Machine-learning estimates, not calculations

With ML-predicted HSE06, we obtain for the S_C-Zn_C pair in 4H-SiC a binding energy (Fermi level at mid-gap) of 1.67 eV.